AgZnInSe3 (space group Cm), interstitial H atom (H_i) by an ML model of the study of a defect (r2SCAN+rVV10, against HSE06's band edges) (remark: further charges may be stable) → defect's formation energy in mid-gap, under the growth that favours it 1.35 eV
glassy Pb0.84Nb0.16Ox by ML-r2SCAN with HSE06's shift (remark: a learned potential made the glass; this method failed a lab check) → estimated Tauc gap 2.89 eV
Sc3V3Sn5 (11-20) (space group P63/mmc) by ML-PBEsol → surface energy 1.39 J/m²
phosphorus (P) (space group Cmce), In as a dilute alloying solute by ML-r2SCAN+rVV10 → heat of solution from its element 0.92 eV
PdZn/Ge(111) interface by ML-r²SCAN → interface energy 0.71 J/m²
Y2C/H-terminated diamond(001) interface by ML-r2SCAN with HSE06 band edges (remark: this method failed a lab check) → electron barrier 3.53 eV
MnVAg12H12C26O16 (space group P-1) by ML-r2SCAN+rVV10 → bulk modulus 36.6 GPa
BaSnF4 bilayer by ML-r2SCAN+rVV10 (remark: this method failed a lab check) → work of separation 0.322 J/m²
Ba5La3Mg12Al9 (space group F-43m) by ML-r2SCAN, quasi-harmonic to first order → mean linear thermal expansion at 300 K by r2SCAN 16.8 10⁻⁶/K
Ca2Sn2Ge2IrPt3 (space group P-4m2) by ML-r²SCAN → formation energy -0.74 eV per atom
amorphous Zr42P31Nb27 oxide by ML-r2SCAN+rVV10 (remark: a learned potential made the glass) → Young's modulus 78 GPa
Pt3Sn/GaAs(110) interface by ML-r2SCAN with HSE06 band edges (remark: this method failed a lab check) → electron barrier 0.66 eV
VWRuMn (space group F-43m) by ML-r²SCAN → plasma frequency 3.44 eV
amorphous Sr49Si32Ti19 oxide by an ML model of a learned potential → density 3.82 g/cm³
glassy Se0.72S0.16Mg0.12 by ML-r2SCAN with HSE06's shift (remark: a learned potential made the glass; this method failed a lab check) → estimated Tauc gap 1.59 eV
glassy Se0.52S0.28As0.11Ga0.09 by ML-r2SCAN+D3 (remark: a learned potential made the glass) → formation energy -0.08 eV/atom
Sr2MgGe2O7 melilite (001), from the bulk band edges by ML-r²SCAN → ionization energy 3.72 eV
SnN4O12 (space group C2) by ML-r²SCAN → static dielectric constant 5.26
Al0.4375Ga0.5625As–GaP0.8125Sb0.1875 heterointerface, (001) orientation, at the in-plane lattice constant of GaAs by ML-HSE06 with spin–orbit coupling (remark: this method failed a lab check) → electron barrier from the first layer into the second -0.18 eV
ScV3O9 (111) (space group P21/m) by ML-r²SCAN → ionization energy 7.99 eV
PbGe2Cl6 (space group P-31m), carriers: holes by ML-HSE06 with spin-orbit coupling where it matters, averaged at 300 K → mean hole mass in HSE06 1.01 mₑ
HoTe(100) on top of BaSi2O5(100) by ML-r2SCAN+rVV10 with HSE06 band edges (remark: this method failed a lab check; 4f levels left out) → electron barrier 2.37 eV
SbIr4Te8 (space group F-43m) by ML-r²SCAN → shear modulus 21.4 GPa
Al0.25Ga0.75As–GaAs0.5625P0.4375 heterointerface, (001) orientation, at the in-plane lattice constant of Si0.71875Ge0.28125 by ML-HSE06 with spin–orbit coupling (remark: this method failed a lab check) → hole barrier from the first layer into the second 0.12 eV
single-layer WSSe (Se side down) supported on Cu(111) by ML-r2SCAN+rVV10 with HSE06 band edges (remark: this method failed a lab check) → electron barrier 0.80 eV
Pb3Zr2TiO9 (space group P3m1) by ML-r²SCAN → static dielectric constant 103
Mg5O4(OH)2 (space group P-3m1), H-on-Mg antisite (HMg), growth conditions giving the lowest defect formation energy by ML-r2SCAN with HSE06 band edges (remark: further charges may be stable) → formation energy with Fermi level in mid gap 0.92 eV
BaHgGeSbAs (space group P42) by ML-HSE06 → estimated band gap 0.39 eV
Sr4Tc5O15 (space group R-3m) by ML-r²SCAN → plasma frequency 1.88 eV
ordered Hg0.5Zn0.5As (space group P42/m), Hg_Zn + Zn_Hg antisite pair, charge: 0 by ML-r²SCAN → energy to exchange two nearby atoms 0.57 eV
C11H19NO6 (space group C2/m) by ML-r2SCAN+rVV10 → electron effective mass 7.4 electron masses
Bi2Te2S(0001) deposited on Mg2Sn(110) by ML-r2SCAN+rVV10 (remark: this method failed a lab check) → work of separation 0.43 J/m²